Machine-learning estimates, not calculations

- alpha-GaN, complex of a Be atom occupying a Ga lattice site and a Hf atom occupying a Ga lattice site: estimated hybrid DFT (HSE06) binding energy (Be_Ga′ + Hf_Ga• → (Be_Ga-Hf_Ga)×, isolated defects minus complex) 0.59 eV